Estimates, from a fitted model

Table. ML-estimated atomic volume [Å³].
EuHo₂CuO₅ | 13.36
Ba₆Ag₂Cr₂Ru₂O₁₇ | 14.70
SC₄Br₄O₂ (space group C2/c) | 21.8
AlH3NF3 | 8.27
TlGaSiS₄ (space group Pnma) | 24.7
Ho₃Si₃O₁₀Cl | 13.35
Os₇H₁₂Ge (space group C2/m) | 8.23
La₃Co₄Al₁₃ | 17.27
AsC₂H₆NaO₃Se | 11.97
Ag2In2Sb3 | 25.8
La₂(CO₂)₃ | 13.25
ScGeH₉C₃Cl₂O | 12.33
Hg₃InO₄Cl | 16.82
CrS2 | 16.58
Gd₆Mg₄₃Ti₄ | 23.7
KSiAu (space group Pnma) | 25.7
La₀.₉₉Ho₂.₀₁NbO₇ | 13.70
Rb₂AgAsS₄ | 28.6
Cu₁₀ClF₁₃ (space group P2₁/c) | 12.49
Ba3Na6B4O12 | 13.34
CsFeO₂ | 18.61
Ti5H7CuSeN2Cl | 9.88
SbS₃O₉F₃ | 14.82
Ca₅Pt₃ | 24.8
TaNi | 14.27
SrHP | 20.8
Ba4WSbNO4 | 22.1
EuIrSe₃ | 21.9
Cr₄La₂O₁₅ | 14.94
SbBr2IF6 | 21.4
C3B4Pt9 (space group P-62c) | 11.75
InMnPt (space group F4̄3m) | 18.33